Estimates for ideal, clean interfaces

ML-predicted r²SCAN+rVV10 gives cubic ZrRu(110)/cubic YIr2(110) a work of separation W_sep of 4.16 J/m².
ML-predicted r²SCAN+rVV10 gives P63/mmc Ti2InN(0001) on Fddd TiSi2(001) a work of separation W_sep of 4.33 J/m².
ML-predicted r²SCAN+rVV10 predicts that pyrite-type CuS2(100)/cubic ScPt3(100) has a work of separation W_sep of 2.44 J/m².
ML-predicted r²SCAN+rVV10 gives I4/mmm In(001) on Pnma BaBr2(101) (remark: this method failed a lab check: work of separation) a work of separation W_sep of 0.28 J/m².
ML-predicted r²SCAN+rVV10 gives hexagonal Re(0001)/C15 MgCu2(111) a work of separation W_sep of 4.22 J/m².
ML-predicted r²SCAN+rVV10 gives cubic Fe(110)/cubic TaN(100) a work of separation W_sep of 3.19 J/m².
ML-predicted r²SCAN+rVV10 predicts that cubic RuAl(110)/rhombohedral Ca2AsI(0001) (remark: this method failed a lab check: work of separation) has a work of separation W_sep of 0.57 J/m².
ML-predicted r²SCAN+rVV10 predicts that cubic MgPd(110)/tetragonal CoPt(001) has a work of separation W_sep of 3.49 J/m².
ML-predicted r²SCAN+rVV10 predicts that cubic InSb(110)/monoclinic HgCdO2(100) has a work of separation W_sep of 0.81 J/m².
ML-predicted r²SCAN+rVV10 predicts that tetragonal FePt(100)/orthorhombic Ca3AsN(100) (remark: this method failed a lab check: work of separation) has a work of separation W_sep of 2.27 J/m².
ML-predicted r²SCAN+rVV10 predicts that orthorhombic Cu2GeTe3(101)/rhombohedral RbDyO2(0001) (remark: this method failed a lab check: work of separation) has a work of separation W_sep of 0.37 J/m².
ML-predicted r²SCAN+rVV10 predicts that loellingite FeAs2(001)/olivine-type Ca2GeO4(010) has a work of separation W_sep of 1.18 J/m².
ML-predicted r²SCAN+rVV10 gives Fm-3m Cu(100) on R-3m LiCoO2(10-14) (remark: this method failed a lab check: work of separation) a work of separation W_sep of 1.6 J/m².
ML-predicted r²SCAN+rVV10 gives bcc W(111)/cubic Pd3Sn(110) a work of separation W_sep of 4.65 J/m².
ML-predicted r²SCAN+rVV10 gives rhombohedral InSe(0001)/rhombohedral B(11-20) a work of separation W_sep of 1.34 J/m².
ML-predicted r²SCAN+rVV10 gives β-W(111)/cubic Rb2Te(111) (remark: this method failed a lab check: work of separation) a work of separation W_sep of 1 J/m².
ML-predicted r²SCAN+rVV10 predicts that kagome CoSn(20-21)/hexagonal PbI2(0001) (remark: this method failed a lab check: work of separation) has a work of separation W_sep of 0.28 J/m².
ML-predicted r²SCAN+rVV10 gives tetragonal Ti2N(210)/rhombohedral Sb2Te2Se(0001) (remark: this method failed a lab check: work of separation) a work of separation W_sep of 2.39 J/m².
ML-predicted r²SCAN+rVV10 predicts that cubic YPd3(111)/rhombohedral PdCoO2(0001) has a work of separation W_sep of 4.27 J/m².
ML-predicted r²SCAN+rVV10 predicts that hexagonal MgB2(10-10)/cubic V3Sb(111) has a work of separation W_sep of 6.13 J/m².
ML-predicted r²SCAN+rVV10 predicts that monoclinic HgCdO2(11-1)/orthorhombic CsS(010) has a work of separation W_sep of 0.51 J/m².
ML-predicted r²SCAN+rVV10 predicts that body-centered tetragonal In(110)/orthorhombic Co2Si(101) has a work of separation W_sep of 2.64 J/m².
ML-predicted r²SCAN+rVV10 predicts that P-6m2 MoP(10-10) on Cmcm BaPd(111) has a work of separation W_sep of 2.17 J/m².
ML-predicted r²SCAN+rVV10 predicts that hexagonal Ta4AlC3(0001)/orthorhombic PdGe(111) has a work of separation W_sep of 3.79 J/m².
ML-predicted r²SCAN+rVV10 predicts that Pm-3m RuAl(110) on P4/mmm Sr2Nb5O9(001) has a work of separation W_sep of 1.85 J/m².
ML-predicted r²SCAN+rVV10 gives hexagonal Nb3Se4(11-20)/tetragonal Hf3Si2(100) a work of separation W_sep of 1.95 J/m².
ML-predicted r²SCAN+rVV10 gives Fm-3m Co2FeAl(110) on Pnma Ca3AsN(100) (remark: this method failed a lab check: work of separation) a work of separation W_sep of 1.16 J/m².
ML-predicted r²SCAN+rVV10 predicts that Fm-3m AcH2(110) on R-3c Ga2O3(0001) (remark: this method failed a lab check: work of separation) has a work of separation W_sep of 2.1 J/m².
ML-predicted r²SCAN+rVV10 gives P213 CoSi(111) on P4/mmm CoPt(101) a work of separation W_sep of 3.44 J/m².
ML-predicted r²SCAN+rVV10 predicts that fcc Pb(100)/cubic YSb(100) has a work of separation W_sep of 0.7 J/m².
ML-predicted r²SCAN+rVV10 gives tetragonal Zr5Te4(100)/hexagonal Ru(10-11) a work of separation W_sep of 2.67 J/m².
ML-predicted r²SCAN+rVV10 predicts that tetragonal CoGa3(001)/α-Mg3Sb2(10-11) (remark: this method failed a lab check: work of separation) has a work of separation W_sep of 1.31 J/m².